Formula, Method, Remark, Result
amorphous Mo86B14 oxynitride with 93% N, ML-r2SCAN with HSE06's shift, a learned potential made the glass; this method failed a lab check, estimated Tauc optical gap 2.66 eV
"melt-quenched amorphous germanium zinc scandium oxide (Zn/(Ge+Zn+Sc) = 0.29, Sc/(Ge+Zn+Sc) = 0.19)", ML-r2SCAN, a learned potential made the glass, static k value 11.2